These calculated values have been blurred a little, so none is exact

We ran approximate hybrid DFT (HSE06) on Mg on In's site next to a vacancy of O in bixbyite In2O3 (Ia-3) and found that its transition level above valence band (+2/+1) is 0.83 eV.
We ran approximate hybrid DFT (HSE06) on the Mg–Ge complex (Mg_{C}–Ge_{C}) in cubic C (Fd3̄m) and found that its transition level above valence band (-1/-2) is 4.56 eV.
We ran approximate hybrid DFT (HSE06) on the Nb–Ga complex (Nb_{Zr}–Ga_{Zr}) in monoclinic ZrO₂ and found that its transition level above valence band (-1/-2) is 4.91 eV.
We ran approximate hybrid DFT (HSE06) on Al on Sn's site next to a vacancy of O in rutile SnO2 (P42/mnm) and found that its transition level above valence band (+2/+1) is -0.04 eV.
When interstitial O next to interstitial O in hexagonal La2O3 (P-3m1) is calculated with approximate hybrid DFT (HSE06), the transition level above valence band (+2/0) is 0.99 eV.
We ran approximate hybrid DFT (HSE06) on the H–Ti complex (Hᵢ–Ti_{Hf}) in o-HfO₂ (Pca2₁) and found that its transition level above valence band (0/-2) is 4.34 eV.
We ran approximate hybrid DFT (HSE06) on the vacancy–Ga complex (V_{Sb}–Ga_{Sb}) in GaSb (remark: Ga_Sb–v_Sb(0) may not be converged; Ga_Sb–v_Sb can rearrange into a lower defect) and found that its transition level above valence band (0/-1) is 0.08 eV.
We ran approximate hybrid DFT (HSE06) on the O–Al complex (O_{N}–Al_{Si}) in orthorhombic Si₂N₂O (Cmc2₁) and found that its transition level above valence band (+1/0) is 0.22 eV.